Estimates for ideal, clean interfaces

## TaAs(103)/Ba2ZrS4(110) stack
ML-predicted r2SCAN+rVV10 results
remark: this method failed a lab check: work of separation
work of separation per unit area: 0.8 J m-2

## Zr5Al3C(10-10)/InP(110) stack
ML-predicted r2SCAN+rVV10 results
remark: this method failed a lab check: work of separation
work of separation per unit area: 2.3 J m-2

## Al3Sc(111)/HfO2(001) (tetragonal zirconia structure) interface
ML-predicted r2SCAN+rVV10 results
remark: this method failed a lab check: a work of adhesion's change between two substrates
interface separation energy: 1.3 J m-2

## Zr(0001)/K3P(0001) stack
ML-predicted r2SCAN+rVV10 results
remark: this method failed a lab check: work of separation
work of separation per unit area: 0.8 J m-2

## TaS2(0001)/YZn(111) stack
ML-predicted r2SCAN+rVV10 results
work of separation per unit area: 2.4 J m-2

## YbIn(110)/LiGa(111) stack
ML-predicted r2SCAN+rVV10 results
work of separation per unit area: 1.2 J m-2

## TaO2(100)/SrTe(100) stack
ML-predicted r2SCAN+rVV10 results
remark: this method failed a lab check: work of separation
work of separation per unit area: 0.9 J m-2

## TiIr3(110)/CdP2(100) stack
ML-predicted r2SCAN+rVV10 results
remark: this method failed a lab check: work of separation
work of separation per unit area: 2.8 J m-2

## TbHg(110)/BaZnF4(010) stack
ML-predicted r2SCAN+rVV10 results
remark: this method failed a lab check: work of separation
work of separation per unit area: 0.9 J m-2

## SrMoO4(001)/CuRhO2(01-12) stack
ML-predicted r2SCAN+rVV10 results
work of separation per unit area: 0.9 J m-2

## Mo2C(101)/YAg(100) stack
ML-predicted r2SCAN+rVV10 results
work of separation per unit area: 4 J m-2

## CoSi2(111)/MgPdF6(0001) stack
ML-predicted r2SCAN+rVV10 results
remark: this method failed a lab check: work of separation
work of separation per unit area: 3.7 J m-2